Predictions of a model fitted to DFT for materials that may not exist

formula  functional  remark  result
amorphous La2O3–SiO2–Ta2O5 (73.2 mol% La2O3, 21.4 mol% SiO2, 5.4 mol% Ta2O5)  an ML model of a learned potential  -  volumetric mass density 5.88 g/cc
Ba0.5Pb0.5SnO3/NaTaO3 heterostructure grown on BiSc0.75Lu0.25O3(001)  an ML model of a dielectric-dependent hybrid with spin–orbit coupling  this method failed a lab check  Ec(second layer) - Ec(first layer) 0.66 eV